These calculated values have been blurred a little, so none is exact

{"compound": "silicon", "system": "nearest-neighbour pair of S at a site normally held by Si and the Bi-on-Si substitution", "method": "approximate HSE06", "E_B (neutral) [eV]": 0.7}
{"compound": "zinc-blende GaAs", "space_group": "F-43m", "system": "single N atom replacing As in the first coordination shell of a vacant As site", "method": "approximate HSE06", "remark": "N_As–v_As can rearrange into a lower defect; v_As can rearrange into a lower defect", "binding energy (positive if they attract) (Fermi level at the conduction band's bottom) [eV]": 0.39}
{"compound": "HfZrO4", "space_group": "Pc", "system": "1NN complex of a vacancy left by a missing O atom with the O monovacancy, an ordered alloy", "method": "approximate HSE06", "stabilization energy of the pair in v_O(0) + v_O(0) → v_O–v_O(0) [eV]": -0.11}
{"compound": "α-Al2O3", "system": "Ga on the Al sublattice and Ti substituting for Al side by side", "method": "approximate HSE06", "remark": "some electrons of Ga_Al(-2) may be the host's own", "binding energy for Ga_Al(-2) + Ti_Al(-1) → Ga_Al–Ti_Al(-3) [eV]": -0.64}
{"compound": "wurtzite GaN", "space_group": "P63mc", "system": "Al on Ga's site next to Mg on Ga's site", "method": "approximate HSE06", "energy gain upon Al_Ga(0) + Mg_Ga(-1) → Al_Ga–Mg_Ga(-1) [eV]": -0.01}
{"compound": "hexagonal La2O3", "system": "Ge on La's site next to Zr on La's site", "method": "approximate HSE06", "remark": "Ge_La–Zr_La(0) has rearranged away from the named sites; the host may rearrange around Ge_La–Zr_La(0)", "energy gain upon Ge_La(-1) + Zr_La(+1) → Ge_La–Zr_La(0) [eV]": 0.63}
{"compound": "β-Ga2O3", "system": "Al on Ga's site next to Hf on Ga's site", "method": "approximate HSE06", "stabilization energy of the pair in Al_Ga(0) + Hf_Ga(+1) → Al_Ga–Hf_Ga(+1) [eV]": -0.15}
{"compound": "monoclinic ZrO2", "system": "F atom at an interstitial site beside Ge at a Zr site", "method": "approximate HSE06", "remark": "Ge_Zr–F_i(+2) can rearrange into a lower defect; Ge_Zr–F_i can rearrange into a lower defect; the host may rearrange around Ge_Zr–F_i(+2); F_i(+1) can rearrange into a lower defect; F_i can rearrange into a lower defect", "energy gain upon Ge_Zr(+1) + F_i(+1) → Ge_Zr–F_i(+2) [eV]": 0.67}
{"compound": "germanium", "system": "fluorine atom at an interstitial site beside sulfur replacing a germanium atom", "method": "approximate HSE06", "charge-neutral pair binding energy [eV]": 0.88}
{"compound": "α-quartz SiO2", "system": "P on the Si site beside Ge replacing a Si atom", "method": "approximate HSE06", "Fermi-level-dependent binding energy at mid-gap [eV]": -0.12}
{"compound": "rutile GeO2", "system": "complex of F in place of one O atom and a Ga_Ge substitution", "method": "approximate HSE06", "charge-neutral pair binding energy [eV]": 4.33}
{"compound": "wurtzite AlN", "system": "1NN complex of substitutional Sc on the Al site with one N atom in an interstitial position", "method": "approximate HSE06", "binding energy of the pair in charge state 0 [eV]": 0.32}